Estimated by a model fitted to DFT

| compound | theory | remark | ideal work of separation [J m⁻²] |
|---|---|---|---|
| P4/mmm BaNb$_{4}$O$_{6}$(001) grown on P4$_{2}$/mnm TiO$_{2}$(100) | estimated r2SCAN+rVV10 | this method failed a lab check: work of separation | 1.22 |
| Fm-3m NiSi$_{2}$(110) grown on P4$_{2}$/m PdS(101) | estimated r2SCAN+rVV10 | this method failed a lab check: work of separation | 1.75 |
| Pm-3m BaSnO$_{3}$(110) grown on P2$_{1}$/m HfSe$_{3}$(10-1) | estimated r2SCAN+rVV10 | - | 0.89 |
| P-6m2 WC(11-20) grown on Fm-3m ScB$_{12}$(110) | estimated r2SCAN+rVV10 | - | 4.56 |
| R-3m RbLuO2(0001) on F-43m VFeSb(110) | estimated r2SCAN+rVV10 | - | 0.53 |
| Pm-3m TmIn3(100) on I4/mmm Ba4As2O(001) | estimated r2SCAN+rVV10 | this method failed a lab check: work of separation | 0.99 |
| Ca(111) on HfO2(111) (baddeleyite structure) | estimated r2SCAN+rVV10 | this method failed a lab check: a work of adhesion's change between two substrates | 1.28 |
| I4/mcm TlInSe$_{2}$(110) grown on Fm-3m HgF$_{2}$(110) | estimated r2SCAN+rVV10 | - | 1.38 |
| Cmcm Zr$_{3}$AlN(001) grown on Pnma CaZrO$_{3}$(100) | estimated r2SCAN+rVV10 | this method failed a lab check: work of separation | 2.01 |
| P6$_{3}$/mmc Ta$_{2}$GaC(0001) grown on Pnma PtSi(100) | estimated r2SCAN+rVV10 | - | 4.36 |
| TiN(001) bonded to baryte-type BaSO$_{4}$(100) | estimated r2SCAN+rVV10 | this method failed a lab check: a work of adhesion's change between two substrates | 0.85 |
| Pm-3n W(110) grown on Fm-3m Cs$_{2}$SnCl$_{6}$(110) | estimated r2SCAN+rVV10 | this method failed a lab check: work of separation | 1.31 |
| Pm-3n Mo3Si(111) on P-3m1 MgCl2(0001) | estimated r2SCAN+rVV10 | this method failed a lab check: work of separation | 0.61 |
| Pm-3m NbO(100) grown on Fm-3m Al(100) | estimated r2SCAN+rVV10 | - | 2.96 |
| Fd-3m LuRh2(100) on Fd-3m ZrMo2(100) | estimated r2SCAN+rVV10 | - | 5.71 |
| Fm-3m CsF(100) grown on P2$_{1}$/c TlAsS$_{2}$(001) | estimated r2SCAN+rVV10 | - | 0.3 |
| CuPd(110) on LaAlO3(11−20) (rhombohedral perovskite structure) | estimated r2SCAN+rVV10 | this method failed a lab check: a work of adhesion's change between two substrates | 1.41 |
| Fm-3m Pd(111) on Fm-3m Rh(100) | estimated r2SCAN+rVV10 | - | 4.25 |
| Pm-3n V$_{3}$Ge(100) grown on Fm-3m CaS(100) | estimated r2SCAN+rVV10 | this method failed a lab check: work of separation | 1.19 |
| R-3 MgPSe$_{3}$(0001) grown on Pnma Ca$_{3}$SiO(110) | estimated r2SCAN+rVV10 | - | 1.18 |
| I4/mcm CoSn$_{2}$(101) grown on Fd-3m LaNi$_{2}$(100) | estimated r2SCAN+rVV10 | - | 2.43 |
| P6$_{3}$/mmc LiO(10-10) grown on Pnma Ca$_{2}$Si(001) | estimated r2SCAN+rVV10 | - | 1.01 |
| P6$_{3}$/mmc Sr(10-11) grown on P-6m2 LiPd(0001) | estimated r2SCAN+rVV10 | - | 2.4 |
| Fm-3m Ag(110) grown on Pm-3m BaSnO$_{3}$(100) | estimated r2SCAN+rVV10 | this method failed a lab check: work of separation | 1.35 |